Mg<sub>4</sub>BaSe<sub>5</sub> in R3m, rhombohedral, substitutional aluminum impurity at the magnesium site; ML-hybrid DFT (HSE06) (remark: further charges may be stable); E(+/0) - E<sub>VBM</sub>: 2.49 eV
PrEr3S6 in P21/m, S vacancy; ML-r2SCAN with HSE06 band edges (remark: further charges may be stable; 4f levels left out); E(+/0) - E<sub>VBM</sub>: 1.72 eV
NiRe3Te4Cl2 in P-1, Te vacancy; ML-hybrid DFT (HSE06) (remark: further charges may be stable); E(+/0) - E<sub>VBM</sub>: 0.36 eV
AcInSe2 in I41/amd, Sb on In's site; ML-hybrid DFT (HSE06) (remark: further charges may be stable); E(+/0) - E<sub>VBM</sub>: 0.56 eV
CuErS<sub>2</sub> in Pnma, orthorhombic, substitutional magnesium impurity at the copper site; ML-r2SCAN with HSE06 band edges (remark: further charges may be stable; 4f levels left out); E(+/0) - E<sub>VBM</sub>: 2.62 eV
Mg<sub>3</sub>Y<sub>2</sub>Ge<sub>3</sub>O<sub>12</sub> in I4<sub>1</sub>/acd, tetragonal, interstitial magnesium; ML-r2SCAN with HSE06 band edges (remark: further charges may be stable); E(+/0) - E<sub>VBM</sub>: 4.63 eV
NbAg<sub>3</sub>Se<sub>2</sub>O<sub>2</sub> in Cmm2, orthorhombic, vacant niobium site; ML-hybrid DFT (HSE06) (remark: further charges may be stable); E(+/0) - E<sub>VBM</sub>: 0.42 eV
OsBi<sub>6</sub>O<sub>12</sub> in P2<sub>1</sub>, monoclinic, bismuth-on-osmium antisite; ML-hybrid DFT (HSE06) (remark: further charges may be stable); E(+/0) - E<sub>VBM</sub>: 0.36 eV